These calculated values have been blurred a little, so none is exact

monoclinic HfO$_2$ (space group P2$_1$/c, monoclinic), Cu interstitial next to N on the O site by approximate HSE06 => binding energy (positive if they attract) (N_O(+2) + Cu_i(+2) → N_O–Cu_i(+4)) -0.35 eV
4H-SiC (space group P6$_3$mc, hexagonal), Ti on the Si site next to Ge on the Si site by approximate HSE06 => binding energy (positive if they attract) (Fermi level at the conduction band's bottom) -0.19 eV
θ-Al2O3 (space group C2/m), vacancy of O next to interstitial H by approximate HSE06 => binding energy (positive if they attract) (v_O(0) + H_i(-1) → v_O–H_i(-1)) -0.23 eV
β-Ga$_2$O$_3$ (space group C2/m, monoclinic), H interstitial next to Ti on the Ga site by approximate HSE06 => binding energy (positive if they attract) (Fermi level at the conduction band's bottom) 0 eV